Estimated by a model fitted to DFT

[ML-HSE06] wurtzite AlN, nearest-neighbor pair of a nitrogen interstitial and calcium replacing an aluminum atom (remark: shallow levels aren't counted): transition level below conduction band (+1/0) = 4.38 eV
[ML-estimated HSE06] monoclinic HfO2, complex of a single Sr atom replacing Hf and Fe occupying one Hf site at nearest-neighbour separation (remark: shallow levels aren't counted): charge transition level (+1/0) below the conduction band minimum = 5.18 eV